| formula | symmetry | case | method | κ_lat (c axis) [W/mK] |
|---|---|---|---|---|
| Bi₂NiFeHf₂ | I4̄2d, #122 | calculated at 300 K | ML-DFT (r2SCAN) | 11.0 |